Estimated by a model fitted to DFT

Crystal	Theory	Remark	Result
Ti2AlN(0001) [P63/mmc] deposited on BiOCl(001) [P4/nmm]	ML-r2SCAN+rVV10	this method failed a lab check: work of separation	ideal work of separation (W_sep) 1.79 J/m²
Ir(111) on WSi2(101) (molybdenum disilicide structure)	ML-r2SCAN+rVV10	this method has passed no lab check, and failed one on pairs that react	separation work 4.45 J/m²
Ti2GaC(10-10) [P63/mmc] deposited on AlGaN2(010) [Pmc21] [wurtzite (10-10)]	ML-r2SCAN+rVV10	this method failed a lab check: work of separation	ideal work of separation (W_sep) 1.61 J/m²
Fm-3m LaTe(100) on F-43m YNiSb(100)	ML-r2SCAN+rVV10	this method failed a lab check: work of separation	ideal work of separation (W_sep) 1.85 J/m²
TiGe2(010) [Fddd] deposited on GaSb(100) [F-43m]	ML-r2SCAN+rVV10	this method failed a lab check: work of separation	ideal work of separation (W_sep) 1.28 J/m²
PtS2(0001) [P-3m1] deposited on Na3OCl(110) [Pm-3m]	ML-r2SCAN+rVV10	-	ideal work of separation (W_sep) 0.46 J/m²
CuAu3(100) [Pm-3m] deposited on Cr5B3(001) [I4/mcm]	ML-r2SCAN+rVV10	-	ideal work of separation (W_sep) 4.43 J/m²
I41/a ZrGeO4(001) on P-3m1 Ge2As2Te5(0001)	ML-r2SCAN+rVV10	-	ideal work of separation (W_sep) 0.41 J/m²